These calculated values have been blurred a little, so none is exact

approximate HSE06 gives the Cu_Ga substitutional defect paired with the V_As defect at nearest-neighbour distance in zinc-blende GaAs (F-43m) (remark: the host may rearrange around Cu_Ga–v_As(-3)) a charge transition level (-1/-3) below the conduction band minimum of 0.01 eV.